Output of a DFT surrogate for possibly hypothetical materials (not calculations).

(010) Co47FeSi23B surface [Pm] by ML-r²SCAN → work function 4.74 eV